# Values estimated by a neural network for real and hypothetical materials

When intermetallic LaMgNi2 [Pmma] is calculated with ML-r²SCAN, the shear modulus μ is 26 GPa. We ran ML-r2SCAN+rVV10 on C3H4CdClN3S [P2_1/c] and found that its shear modulus μ is 7 GPa. We ran ML-r²SCAN on rubidium silver tantalum oxide (Rb2AgTaO4) [P4/mmm] and found that its shear modulus μ is 26 GPa. When yttrium palladium selenide (Y5PdSe4) [C2/m] is calculated with ML-r²SCAN, the shear modulus μ is 39 GPa.